Output of a DFT surrogate for materials that may not exist (not calculations):

We ran ML-r2SCAN+rVV10 on tetragonal C<sub>10</sub>H<sub>8</sub>CdN<sub>2</sub>O<sub>4</sub>S (space group P-42<sub>1</sub>m) and found that its electron band mass is 7 m_e.
We ran ML-r2SCAN meta-GGA on a-HfO<sub>2</sub> covered by largely disordered LaNi (remark: a learned potential made the glass) and found that its unrelaxed work of separation is 3.4 J/m².
When the (101) surface of Al2GeTe (space group I41/acd) is calculated with ML-r2SCAN meta-GGA, the valence band maximum below the vacuum level is 4.8 eV.
When Ho2SnBr2 (space group R-3m) is calculated with ML-DD-RSH-CAM (remark: 4f levels left out), the estimated band gap is 0.5 eV.
When RhSi(110) covered by Os(0001) is calculated with ML-r2SCAN+rVV10 (remark: this method failed a lab check), the separation work is 4.0 J/m².
We ran ML-HSE06 hybrid DFT on tetragonal Zn<sub>2</sub>CdF<sub>6</sub> (space group P4<sub>2</sub>/mnm) and found that its high-frequency dielectric constant is 2.3.
We ran ML-r2SCAN meta-GGA on monoclinic ZnNb<sub>2</sub>Hf<sub>2</sub>Cs<sub>2</sub>O<sub>11</sub> (space group C2/m) and found that its elastic shear modulus is 32 GPa.
We ran ML-r2SCAN+rVV10 with HSE06 band edges on LaPO<sub>4</sub>(001) covered by Re(0001) and found that its Schottky barrier Φ<sub>n</sub> is 3.1 eV.
We ran ML-r2SCAN+rVV10 on a triclinic Ta<sub>2</sub>InBiO<sub>8</sub>(10-1) slab (space group P-1) and found that its valence band maximum below the vacuum level is 6.6 eV.
We ran ML-r2SCAN+rVV10 on tetragonal YSi<sub>2</sub>(001) deposited on CaF<sub>2</sub>(110) (remark: this method failed a lab check) and found that its ideal work of separation (W<sub>sep</sub>) is 0.5 J/m².
When ML PtSe<sub>2</sub> on a Rh(111) electrode is calculated with ML-r2SCAN+rVV10, the unrelaxed work of separation W<sub>sep</sub> is 1.8 J/m².
When orthorhombic Zr<sub>2</sub>GaCu<sub>2</sub>LiO<sub>8</sub> (space group Imm2) is calculated with ML-r2SCAN+U, with HSE06's ε∞, the static dielectric constant κ is 19.
When orthorhombic Ir<sub>3</sub>Sn<sub>5</sub>Zn<sub>3</sub>Ta<sub>2</sub>Gd (space group Cmc2<sub>1</sub>) is calculated with ML-r2SCAN meta-GGA, the bulk modulus is 130 GPa.
When an orthorhombic Ta<sub>2</sub>Sr<sub>2</sub>O<sub>7</sub>(100) slab (space group Cmcm) (from the bulk band edges) is calculated with ML-r2SCAN meta-GGA, the valence band maximum below the vacuum level is 5.5 eV.
When a cubic MnSe<sub>2</sub>(111) slab (space group Pa-3) is calculated with ML-r2SCAN meta-GGA, the valence band maximum below the vacuum level is 5.4 eV.
When orthorhombic La<sub>2</sub>Sr<sub>2</sub>Ge<sub>3</sub> (space group Cmcm) is calculated with ML-r2SCAN meta-GGA, the elastic shear modulus is 30 GPa.
When Ag3TlS2 (space group R32) is calculated with ML-r2SCAN meta-GGA, the static dielectric constant κ is 21.
We ran ML-HSE06 hybrid DFT on monoclinic Al<sub>2</sub>BeGeN<sub>4</sub> (space group Pc) and found that its formation energy per atom is -1.1 eV atom⁻¹.
We ran ML-r2SCAN meta-GGA on orthorhombic Ti<sub>4</sub>CoI<sub>3</sub> (space group Amm2) and found that its bulk modulus is 26 GPa.
When monoclinic Nb<sub>3</sub>BiGd<sub>12</sub>O<sub>28</sub> (space group P2<sub>1</sub>) is calculated with ML-r2SCAN meta-GGA, the valence-band hole effective mass is 8 m_e.
We ran ML-HSE06 hybrid DFT on triclinic Lu<sub>31</sub>CaLiO<sub>46</sub> (space group P1) and found that its high-frequency dielectric constant is 3.9.
We ran ML-r2SCAN+rVV10 on monoclinic Mn<sub>2</sub>H<sub>6</sub>N<sub>4</sub>Ir (space group P2<sub>1</sub>/c) (remark: without LO-TO splitting) and found that its highest Γ-point phonon frequency is 3271 1/cm.
When La4GeSe3 (space group I4/mmm) is calculated with ML-r2SCAN meta-GGA, the estimated band gap is 0.0 eV.
When an Al substitutional on Ti in monoclinic TiHfO<sub>4</sub> (space group P2/c) is calculated with ML-r2SCAN with HSE06 band edges (remark: further charges may be stable), the E(0/-1) - E<sub>VBM</sub> is 1.0 eV.
We ran ML-r2SCAN meta-GGA on Ni<sub>0.6</sub>Ir<sub>0.31</sub>Y<sub>0.09</sub> glass (remark: a learned potential made the glass) and found that its ρ is 12.9 g cm⁻³.
We ran ML-r2SCAN+rVV10 with HSE06 band edges on ML PtSe<sub>2</sub> on a HfSiS electrode (remark: this method failed a lab check) and found that its Schottky barrier Φ<sub>n</sub> is 0.8 eV.
When an orthorhombic Ni<sub>2</sub>Tc<sub>7</sub>Sr<sub>4</sub>Ge<sub>6</sub>(110) slab (space group Cmcm) is calculated with ML-r2SCAN meta-GGA, the workfunction is 3.1 eV.
When a-ZrO<sub>2</sub> covered by Nb<sub>3</sub>Sb is calculated with ML-r2SCAN meta-GGA (remark: a learned potential made the glass; this method failed a lab check), the effective work function of the metal on the dielectric is 4.1 eV.
We ran ML-r2SCAN meta-GGA on a monoclinic GaIrS(001) slab (space group P2<sub>1</sub>/c) and found that its E<sub>surf</sub> is 1.2 J/m².
When Sr2AgSi3 (space group Fmmm) is calculated with ML-r2SCAN meta-GGA, the intrinsic resistivity at 300 K is 57 μΩ-cm.
When orthorhombic CoLa<sub>4</sub>O<sub>8</sub> (space group Cmmm) is calculated with ML-r2SCAN+U, the estimated band gap is 1.4 eV.
We ran ML-HSE06 hybrid DFT on a Mg substitutional on Y in tetragonal YPS<sub>4</sub> (space group I4<sub>1</sub>/acd) (remark: further charges may be stable) and found that its E(0/-1) - E<sub>VBM</sub> is 0.7 eV.